Neural-network predictions:

Calculations on Co3Ga5 [P4/m] with ML-DFT-r2SCAN yield a lightness (L*) of 74.6.
Calculations on Al3 Ge1 [No. 139] with ML-DFT-r2SCAN yield a lightness (L*) of 94.9.
With ML-DFT-r2SCAN, we obtain for Cr2 Mo1 V2 [No. 166] a lightness (L*) of 81.9.
With ML-DFT-r2SCAN, we obtain for Al1 B1 Ga1 [No. 153] a lightness (L*) of 84.7.
Calculations on B24 Ti1 Y3 [No. 123] with ML-DFT-r2SCAN yield a lightness (L*) of 55.2.
Calculations on Cu3 In1 Ir1 Sr8 Zn3 [No. 115] with ML-DFT-r2SCAN yield a lightness (L*) of 79.7.
With ML-DFT-r2SCAN, we obtain for Co1 Ge1 Ir1 Ti1 [No. 119] a lightness (L*) of 78.6.
With ML-DFT-r2SCAN, we obtain for Pt1 Si1 Tb1 Zn14 [No. 38] a lightness (L*) of 85.2.